Values estimated by a neural network for materials that may not exist (not calculations):

1. Ca5Te4Se (Immm): ML-r2SCAN+rVV10 (remark: without LO-TO splitting) highest optical phonon frequency at Γ 217 cm-1
2. Tb3Lu3Al2O12 (Cmc21): ML-HSE06 hybrid DFT (remark: without LO-TO splitting) highest optical phonon frequency at Γ 806 cm-1
3. Lu2Te2S (Ibam): ML-r2SCAN+rVV10 (remark: without LO-TO splitting) highest optical phonon frequency at Γ 332 cm-1
4. MgCo2F6 (Pm): ML-r2SCAN+U (remark: without LO-TO splitting) highest optical phonon frequency at Γ 524 cm-1
5. MoInMgF6 (P-31c): ML-r2SCAN+U (remark: without LO-TO splitting) highest optical phonon frequency at Γ 516 cm-1
6. CoGe (P213): ML-r2SCAN meta-GGA (remark: without LO-TO splitting) highest optical phonon frequency at Γ 298 cm-1
7. Ta3Co (Fm-3m): ML-r2SCAN meta-GGA (remark: without LO-TO splitting) highest optical phonon frequency at Γ 223 cm-1
8. TlDySiSe4 (Pmna): ML-r2SCAN+rVV10 (remark: without LO-TO splitting) highest optical phonon frequency at Γ 461 cm-1
9. RbCaF6 (P-1): ML-r2SCAN meta-GGA (remark: without LO-TO splitting) highest optical phonon frequency at Γ 590 cm-1
10. Sb2SiO5 (I4_1/amd): ML-r2SCAN meta-GGA (remark: without LO-TO splitting) highest optical phonon frequency at Γ 1014 cm-1
11. Pb2HgF6 (Cmce): ML-r2SCAN meta-GGA (remark: without LO-TO splitting) highest optical phonon frequency at Γ 415 cm-1
12. BaHf2MgZnO7 (Immm): ML-r2SCAN+rVV10 (remark: without LO-TO splitting) highest optical phonon frequency at Γ 790 cm-1
13. CdV3TlO9 (Imm2): ML-r2SCAN+U (remark: without LO-TO splitting) highest optical phonon frequency at Γ 1007 cm-1
14. ScAu3(CS)6·3H2O (P6_3/mcm): ML-r2SCAN+rVV10 (remark: without LO-TO splitting) highest optical phonon frequency at Γ 3449 cm-1
15. Ga4SrS7 (Pmn2_1): ML-r2SCAN meta-GGA (remark: without LO-TO splitting) highest optical phonon frequency at Γ 418 cm-1
16. ZrFeMgO4 (Cmc2_1): ML-r2SCAN+U (remark: without LO-TO splitting) highest optical phonon frequency at Γ 684 cm-1